# Output of a DFT surrogate (not simulated directly)

GaAs0.125Sb0.875/AlAs0.3125P0.625Sb0.0625 on Si0.5Ge0.5(001)
functional: ML-HSE06+SOC
remark: this method failed a lab check
band offset VBM(first layer) − VBM(second layer): 1.67 eV

In$_{0.5625}$Al$_{0.1875}$Ga$_{0.25}$As$_{0.8125}$P$_{0.1875}$/Hg$_{0.3125}$Cd$_{0.5625}$Mg$_{0.125}$S heterojunction on GaSb(110)
functional: ML-HSE06+SOC
remark: this method failed a lab check
band offset VBM(first layer) − VBM(second layer): 0.96 eV

GaAs$_{0.1875}$Sb$_{0.8125}$/In$_{0.875}$Ga$_{0.125}$As heterojunction on GaAs(001)
functional: ML-HSE06+SOC
remark: this method failed a lab check
band offset VBM(first layer) − VBM(second layer): 0.66 eV

InAs0.25P0.75/In0.4375Al0.5625Sb on InSb(110)
functional: ML-HSE06+SOC
remark: this method failed a lab check
band offset VBM(first layer) − VBM(second layer): -0.24 eV

Zn$_{0.125}$Cd$_{0.4375}$Mg$_{0.4375}$S/In$_{0.25}$Al$_{0.75}$As$_{0.375}$P$_{0.625}$ heterojunction on GaAs(001)
functional: ML-HSE06+SOC
remark: this method failed a lab check
band offset VBM(first layer) − VBM(second layer): -1.34 eV

CdS0.0625Se0.9375/Al0.75Ga0.25Sb on GaSb(001)
functional: ML-HSE06+SOC
remark: this method failed a lab check
band offset VBM(first layer) − VBM(second layer): -1.25 eV

AlAs$_{0.375}$Sb$_{0.625}$/In$_{0.625}$Al$_{0.1875}$Ga$_{0.1875}$As$_{0.5}$Sb$_{0.5}$ heterojunction on InP(110)
functional: ML-HSE06+SOC
remark: this method failed a lab check
band offset VBM(first layer) − VBM(second layer): -0.43 eV

CdS$_{0.8125}$Se$_{0.1875}$/InAs$_{0.25}$P$_{0.75}$ heterojunction on InAs(001)
functional: ML-HSE06+SOC
remark: this method failed a lab check
band offset VBM(first layer) − VBM(second layer): -0.83 eV

InAs0.75P0.25/In0.1875Ga0.8125Sb on GaSb(001)
functional: ML-HSE06+SOC
remark: this method failed a lab check
band offset VBM(first layer) − VBM(second layer): -0.69 eV

In$_{0.625}$Al$_{0.375}$As/In$_{0.3125}$Al$_{0.6875}$As heterojunction on In$_{0.4375}$Al$_{0.5625}$P(001)
functional: ML-HSE06+SOC
remark: this method failed a lab check
band offset VBM(first layer) − VBM(second layer): 0.26 eV

AlP/Zn$_{0.125}$Mg$_{0.875}$S$_{0.9375}$Te$_{0.0625}$ heterojunction on AlP(001)
functional: ML-HSE06+SOC
remark: this method failed a lab check
band offset VBM(first layer) − VBM(second layer): 0.67 eV

In$_{0.1875}$Ga$_{0.8125}$As$_{0.25}$Sb$_{0.75}$/GaSb heterojunction on InAs(001)
functional: ML-HSE06+SOC
remark: this method failed a lab check
band offset VBM(first layer) − VBM(second layer): -0.08 eV

AlN/In$_{0.125}$Ga$_{0.875}$N heterojunction on GaN(0001)
functional: ML-HSE06+SOC
remark: this method failed a lab check
band offset VBM(first layer) − VBM(second layer): -0.69 eV

In$_{0.75}$Ga$_{0.25}$As/In$_{0.0625}$Al$_{0.5625}$Ga$_{0.375}$As$_{0.375}$Sb$_{0.625}$ heterojunction on InP(001)
functional: ML-HSE06+SOC
remark: this method failed a lab check
band offset VBM(first layer) − VBM(second layer): -0.26 eV

In$_{0.5}$Ga$_{0.5}$As/Al$_{0.0625}$Ga$_{0.9375}$As$_{0.5625}$Sb$_{0.4375}$ heterojunction on GaAs(001)
functional: ML-HSE06+SOC
remark: this method failed a lab check
band offset VBM(first layer) − VBM(second layer): -0.38 eV

InP/In$_{0.4375}$Al$_{0.4375}$Ga$_{0.125}$P heterojunction on GaAs(110)
functional: ML-HSE06+SOC
remark: this method failed a lab check
band offset VBM(first layer) − VBM(second layer): 0.48 eV